Estimates, from a fitted model

For each compound: ML-estimated band gap [electron volts]; ML-estimated highest zone-centre phonon frequency [cm⁻¹]; ML-estimated heat of formation [eV/atom]
O0.05C0.95IN = 4.30, 2321, 0.53
HgH<sub>2</sub>C<sub>2</sub>Cl<sub>2</sub>N = 3.77, 2947, -0.18
Mg<sub>0.89</sub>Cd<sub>0.11</sub>O = 5.73, 601, -2.9
Rb<sub>1.56</sub>Ni<sub>0.72</sub>Ti<sub>7.28</sub>O<sub>16</sub> = 2.55, 917, -3.1
LiC<sub>5.5</sub>N<sub>0.5</sub> (space group P6/mmm, No. 191) = 1.91, 1835, 0.01
Ag<sub>0.79</sub>Cu<sub>1.21</sub>ZnSnO<sub>4</sub> = 1.83, 703, -1.3
CeTl2P1.75Zr0.25S7 (space group P21/c) = 2.19, 596, -1.0
HfSTe = 0.69, 303, -1.4
In<sub>0.94</sub>Fe<sub>0.06</sub>As = 0.65, 226, -0.25
Li0.41Zn0.59Ge1.5Ga0.5N3 = 3.29, 837, -0.48
Li<sub>2</sub>BaSiSe<sub>4</sub> = 3.21, 475, -1.4
Ba<sub>3</sub>Er<sub>0.2</sub>Bi<sub>0.8</sub>As<sub>3</sub>O<sub>12</sub> = 3.70, 900, -2.3
AlBiB<sub>2</sub>O<sub>6</sub> = 4.15, 1354, -2.5
RbLuSiSe4 = 2.67, 415, -1.4
In<sub>2</sub>Cd<sub>4</sub>I<sub>3</sub> = 1.93, 140, -0.38
Ag3SmTe3 = 0.64, 160, -0.66
As<sub>2</sub>WO<sub>7</sub> = 3.45, 1028, -1.7
Sn<sub>3</sub>HfBa<sub>6</sub>S<sub>14</sub> = 2.28, 396, -1.7
KTa<sub>0.09</sub>Nb<sub>0.91</sub>O<sub>3</sub> (space group Amm2, No. 38) = 3.32, 682, -2.8
Cu<sub>1.32</sub>Mn<sub>0.6</sub>O<sub>0.9</sub>N<sub>0.18</sub> = 1.64, 643, -0.9
Sr7Ta3Cr3Pd3O22 = 1.80, 790, -2.8
S0.78Rh0.22 = 1.48, 473, -0.47
Cr<sub>3</sub>S<sub>4</sub>Tl<sub>2</sub> (space group P-1, No. 2) = 0.92, 371, -0.68
TeSe<sub>7</sub>Cl<sub>2</sub> = 1.74, 294, -0.13
CsLa<sub>0.4</sub>Y<sub>0.6</sub>ZnTe<sub>3</sub> = 1.79, 202, -1.3
Ba<sub>3</sub>Sb<sub>4</sub>S<sub>9</sub> = 2.02, 343, -1.1
Mg<sub>2</sub>Mn<sub>2</sub>P<sub>2</sub>Cl<sub>3</sub> = 2.05, 396, -1.3
Cd<sub>0.08</sub>Hg<sub>0.92</sub>Se = 0.58, 183, -0.26
W<sub>3</sub>Cu<sub>2</sub>K<sub>2</sub>O<sub>12</sub> = 2.43, 1012, -2.0
LiBr0.83I0.17 = 6.57, 197, -1.7
TbBrO = 5.28, 493, -3.3
KB<sub>3</sub>P<sub>2</sub>Se<sub>10</sub> = 2.52, 786, -0.36